Machine-learning estimates, not calculations

| Formula | Symmetry | System | Functional | Remark | Result |
|---|---|---|---|---|---|
| c-In2O3 | - | arsenic dopant on an oxygen site next to a silicon dopant on an indium site | ML-predicted HSE | - | binding energy of the complex (positive if bound) for neutral defects 1.99 eV |
| GaN | - | magnesium dopant on a gallium site next to a vacancy on the gallium sublattice | ML-HSE | - | binding energy of the complex (positive if bound) for Mg_Ga[−1] + V_Ga[−1] → (Mg_Ga–V_Ga)[−2] -0.31 eV |
| rutile SnO2 | - | silicon dopant on a tin site next to a hydrogen interstitial defect | estimated HSE | - | binding energy of the complex (positive if bound) for Si_Sn[+1] + H_i[+1] → (Si_Sn–H_i)[+2] 0.03 eV |
| monoclinic HfO2 | P21/c | Cu on Hf's site next to Y on Hf's site | ML-HSE | - | binding energy of the complex (positive if bound) for neutral defects 1.12 eV |
| AlN | - | nitrogen divacancy | ML-predicted HSE | - | binding energy of the complex (positive if bound) for V_N[+2] + V_N[+3] → (V_N–V_N)[+5] -1.88 eV |
| ZnO | - | hafnium dopant on a zinc site next to a vacancy on the zinc sublattice | ML-estimated HSE | - | binding energy of the complex (positive if bound) for Hf_Zn[+2] + V_Zn[−2] → (Hf_Zn–V_Zn)[0] 2.23 eV |
| 4H-SiC | P63mc | Al on Si's site next to Se on C's site | surrogate HSE | - | binding energy of the complex (positive if bound) for neutral defects 3.33 eV |
| 2H-WSe2 | P63/mmc | calcium dopant on a tungsten site next to a phosphorus dopant on a selenium site | surrogate HSE | - | binding energy of the complex (positive if bound) for Ca_W[−2] + P_Se[−1] → (Ca_W–P_Se)[−3] -0.81 eV |
| α-BeO | - | silicon dopant on a beryllium site next to a zirconium dopant on a beryllium site | ML-HSE | shallow levels aren't counted | (+1/0) donor level above the valence band 6.14 eV |
| corundum (Al2O3) | - | cadmium dopant on an aluminum site next to a titanium dopant on an aluminum site | ML-HSE | shallow levels aren't counted | acceptor ionization energy (0/−1) 4.6 eV |
| beta-Si3N4 | P63/m | C on Si's site next to Sc on Si's site | ML-predicted HSE | - | binding energy of the complex (positive if bound) for C_Si[0] + Sc_Si[−1] → (C_Si–Sc_Si)[−1] 0.57 eV |
| cubic C | Fd-3m | vacancy-mediated copper diffusion on the carbon sublattice, diamond-cubic, 1+ charge state | ML-predicted HSE | - | migration barrier 6.8 eV |
| ZnSe | - | molybdenum diffusing interstitially, 1+ charge state | estimated r²SCAN | - | migration barrier 0.66 eV |
| GaAs | - | indium dopant on a gallium site next to a lithium dopant on a gallium site | ML-HSE | - | binding energy of the complex (positive if bound) for neutral defects 0.05 eV |
| Cu2O | Pn-3m | Ga on Cu's site next to Li on Cu's site | ML-predicted HSE | - | binding energy of the complex (positive if bound) for Ga_Cu[0] + Li_Cu[0] → (Ga_Cu–Li_Cu)[0] 0.03 eV |
| rhombohedral perovskite LaAlO3 | - | copper dopant on an aluminum site next to a tin dopant on a lanthanum site | ML-estimated HSE | shallow levels aren't counted | (0/−1) acceptor level below the conduction band 2.6 eV |
| alpha-quartz SiO2 | P3221 | carbon dopant on a silicon site next to a strontium dopant on a silicon site | estimated HSE | - | binding energy of the complex (positive if bound) for neutral defects 1.93 eV |
| GaSb | - | vacancy-mediated silicon diffusion on the gallium sublattice, 1+ charge state | ML-estimated r²SCAN | - | migration barrier 1.82 eV |
| CdTe | - | helium diffusing interstitially, neutral charge state | estimated r²SCAN | - | migration barrier 0.51 eV |
| anatase TiO2 | I41/amd | N on O's site next to interstitial N | surrogate HSE | - | binding energy of the complex (positive if bound) for N_O[0] + N_i[+2] → (N_O–N_i)[+2] 1.69 eV |
| ZrO2 | P21/c | Cl migration by the vacancy mechanism, monoclinic, on O's site, paired with a vacancy of O, charge -1 | surrogate r²SCAN | - | migration barrier 2.93 eV |
| monoclinic HfZrO4 | Pc | selenium dopant on an oxygen site next to a beryllium interstitial defect, alloy in an ordered configuration | ML-HSE | shallow levels aren't counted | (0/−2) transition level above the valence band 5.22 eV |
| GaP | - | oxygen dopant on a phosphorus site next to a chlorine interstitial defect | estimated HSE | shallow levels aren't counted | (0/−2) transition level above the valence band 2.02 eV |
| hexagonal Ti | P63/mmc | vacancy-mediated carbon diffusion on the titanium sublattice, hcp | estimated r²SCAN | - | migration barrier 1.64 eV |